Estimates for ideal, clean interfaces

formula	method	remark	result
hexagonal Mg(10-11) with a rock-salt NbN(100) overlayer	ML-r2SCAN+rVV10	-	work of interfacial separation 1.71 J/m2
Pt3Sn(111) on Pb-ended PbTiO3(100) (tetragonal perovskite structure)	ML-r2SCAN+rVV10	this method failed a lab check: a work of adhesion's change between two substrates	work of separation (WoS) 0.85 J/m2
P-3m1 PtSe2(0001) on P21/c Ag2SiS3(10-1)	ML-r2SCAN+rVV10	this method failed a lab check: work of separation	work of interfacial separation 0.27 J/m2
Au(001) on TiAl-ended Ti3AlN(001) (antiperovskite structure)	ML-r2SCAN+rVV10	this method has passed no lab check, and failed one on pairs that react	work of separation (WoS) 3.18 J/m2
orthorhombic LaYO<sub>3</sub>(001) with a tetragonal V<sub>3</sub>B<sub>2</sub>(100) overlayer	ML-r2SCAN+rVV10	this method failed a lab check: work of separation	work of interfacial separation 2.12 J/m2
face-centered cubic Ac(110) with an orthorhombic CrB(111) overlayer	ML-r2SCAN+rVV10	-	work of interfacial separation 2.63 J/m2
α-Ge<sub>3</sub>N<sub>4</sub>(10-10) with a cubic Ge(100) overlayer	ML-r2SCAN+rVV10	-	work of interfacial separation 2.3 J/m2
Pnnm CuSe2(101) on P4/nmm BiOCl(001)	ML-r2SCAN+rVV10	this method failed a lab check: work of separation	work of interfacial separation 0.21 J/m2
cubic KBr(110) with a ζ-Fe2N-type V<sub>2</sub>C(010) overlayer	ML-r2SCAN+rVV10	this method failed a lab check: work of separation	work of interfacial separation 0.81 J/m2
cubic MgTe<sub>2</sub>(110) with a cubic TlBr(110) overlayer	ML-r2SCAN+rVV10	-	work of interfacial separation 0.59 J/m2
orthorhombic Na<sub>3</sub>AgO<sub>2</sub>(110) with a body-centered cubic Na(110) overlayer	ML-r2SCAN+rVV10	this method failed a lab check: work of separation	work of interfacial separation 0.77 J/m2
GdFeO3-type SrRuO<sub>3</sub>(010) with a cubic Nb<sub>3</sub>Ge(100) overlayer	ML-r2SCAN+rVV10	-	work of interfacial separation 4.62 J/m2
I41/a BaMoO4(001) on P4/nmm ThOSe(001)	ML-r2SCAN+rVV10	-	work of interfacial separation 0.88 J/m2
Cd(0001) on MoSi-ended Mo3Si(001) (A15 structure)	ML-r2SCAN+rVV10	this method has passed no lab check, and failed one on pairs that react	work of separation (WoS) 1.81 J/m2
C49 ZrSi<sub>2</sub>(010) with a monoclinic NbSb<sub>2</sub>(20-1) overlayer	ML-r2SCAN+rVV10	-	work of interfacial separation 2.49 J/m2
tetragonal CuInS<sub>2</sub>(110) with an orthorhombic Bi<sub>2</sub>S<sub>3</sub>(100) overlayer	ML-r2SCAN+rVV10	-	work of interfacial separation 0.44 J/m2
CuZn(110) on NiSi2(111) (fluorite structure)	ML-r2SCAN+rVV10	this method has passed no lab check, and failed one on pairs that react	work of separation (WoS) 2.46 J/m2
Cmcm ZrSi(111) on Cmcm ZrSi2(010)	ML-r2SCAN+rVV10	-	work of interfacial separation 3 J/m2
Pnma Sb2Se3(100) on P63/mmc CuScO2(11-20)	ML-r2SCAN+rVV10	-	work of interfacial separation 0.39 J/m2
Al(111) on SnO2(100) (rutile structure)	ML-r2SCAN+rVV10	this method failed a lab check: a work of adhesion's change between two substrates	work of separation (WoS) 3.29 J/m2
monoclinic Y<sub>2</sub>GeO<sub>5</sub>(20-1) with an orthorhombic Nb<sub>2</sub>B<sub>3</sub>(010) overlayer	ML-r2SCAN+rVV10	this method failed a lab check: work of separation	work of interfacial separation 2.15 J/m2
Co(0001)/Ti-ended Ti<sub>2</sub>GaC(0001)	ML-r2SCAN+rVV10	this method has passed no lab check, and failed one on pairs that react	work of separation (WoS) 4.9 J/m2
cubic V<sub>3</sub>Ge(111) with a fcc Cu(111) overlayer	ML-r2SCAN+rVV10	-	work of interfacial separation 3.36 J/m2
Imma Zn2SnO4(001) [spinel (100)] on I-4 Cu2ZnGeTe4(100)	ML-r2SCAN+rVV10	-	work of interfacial separation 0.52 J/m2